Machine-learning estimates for real and hypothetical materials

Formula; Space group; Method; Remark; Result
Sc2CuZn; P4/mmm; ML-r2SCAN; -; reflectivity at 550 nm 41 %
AgSb3; R-3m, no. 166; ML-r2SCAN+rVV10; -; visible light transmission (VLT) through a 10 nm film 14 %
Cr2Mn3Pb; R-3m, no. 166; ML-r2SCAN; -; average sound velocity 2.5 km s⁻¹
Lu2Mo2O9; Pbcn, no. 60; ML-r2SCAN; -; average LO phonon energy 57 meV
Pd12Au6Sn; R-3; ML-r2SCAN; -; imaginary part of the interband dielectric function at 0.75 eV 58
YHf2Pd9; P4/mmm, no. 123; ML-r2SCAN; -; speed of sound (transverse waves) 2.7 km s⁻¹
ScNi2 on CdZnTe2(001); -; ML-r2SCAN with HSE06 band edges; this method failed a lab check; p-type SBH 0.9 eV
CsMg4Co6O15; Im-3m, no. 229; ML-r2SCAN; -; mean-field ordering temperature 88 K
MnRh; P4/mmm, no. 123; ML-r2SCAN; -; λ at the reflectance dip 535 nm
TlEuSnSe4; Ama2, no. 40; ML-r2SCAN; -; largest phonon band gap 32 cm-1
MgPt3Al2; P4/mmm, no. 123; ML-r2SCAN; -; speed of sound (longitudinal) 4.5 km s⁻¹
Si16NiGe12Pd8Pt3; Imma, no. 74; ML-r2SCAN; -; ratio of absorption cross-section to particle volume for a small sphere suspended in water at wavelengths of 700 to 1350 nm 4.4 μm²/μm³
Sr2Zn2AsP; I4/mcm; ML-r2SCAN; -; elastic stiffness constant C44 28 GPa
Rb3NaP2O6F2; P-3m1; ML-r2SCAN; -; m_h* (DOS) 8 m₀
Cd3Se2Te; Cc, no. 9; ML-r2SCAN+rVV10 and r2SCAN; -; maximum longitudinal piezoelectric strain coefficient 5 pC/N
NaSr3Mg4Ag3As6; P1; ML-r2SCAN shifted to the HSE06 gap; -; photon energy at which the direct absorption coefficient reaches 1 μm⁻¹ 1.2 eV